{"compound": "SrMg2Fe9", "space_group": "I41/amd", "method": "ML-r2SCAN meta-GGA", "reflectance (633 nm) [%]": 56}
{"compound": "ScV2Ge", "space_group": "I4/mmm, #139", "method": "ML-r2SCAN meta-GGA", "reflectance (633 nm) [%]": 54}
{"compound": "Dy2Ho2Ir3", "space_group": "R-3m, #166", "method": "ML-r2SCAN meta-GGA", "reflectance (633 nm) [%]": 58}
{"compound": "MgAs2", "space_group": "Pnma, #62", "method": "ML-r2SCAN+rVV10", "reflectance (633 nm) [%]": 39}
{"compound": "Ca3Ir2Zn4", "space_group": "C2/m, #12", "method": "ML-r2SCAN meta-GGA", "reflectance (633 nm) [%]": 54}
{"compound": "BaYBi2", "space_group": "R-3m, #166", "method": "ML-r2SCAN+rVV10", "reflectance (633 nm) [%]": 33}
{"compound": "Zr3Ti3CoRh2", "space_group": "Amm2, #38", "method": "ML-r2SCAN meta-GGA", "reflectance (633 nm) [%]": 57}
{"compound": "Mg4Cu3", "space_group": "P6/mmm, #191", "method": "ML-r2SCAN meta-GGA", "reflectance (633 nm) [%]": 84}
{"compound": "Ir2Cu2Zn3", "space_group": "P-1, #2", "method": "ML-r2SCAN meta-GGA", "reflectance (633 nm) [%]": 59}
{"compound": "Y2Pt4CuSb3", "space_group": "P-4m2, #115", "method": "ML-r2SCAN meta-GGA", "reflectance (633 nm) [%]": 46}
{"compound": "Y4SiAsSe2", "space_group": "C2/m, #12", "method": "ML-r2SCAN+rVV10", "reflectance (633 nm) [%]": 32}
{"compound": "Sr2La3Sb12Pt4Rh4", "space_group": "R-3m, #166", "method": "ML-r2SCAN meta-GGA", "reflectance (633 nm) [%]": 49}
{"compound": "Na3AuSb4", "space_group": "Pmmn", "method": "ML-r2SCAN meta-GGA", "reflectance (633 nm) [%]": 44}
{"compound": "Ca2RuIn", "space_group": "P4/mmm", "method": "ML-r2SCAN meta-GGA", "reflectance (633 nm) [%]": 65}
{"compound": "Ta3Zn2GaAgPd12", "space_group": "R3m, #160", "method": "ML-r2SCAN meta-GGA", "reflectance (633 nm) [%]": 56}
{"compound": "Ni2PtBi", "space_group": "Fm-3m, #225", "method": "ML-r2SCAN meta-GGA", "reflectance (633 nm) [%]": 56}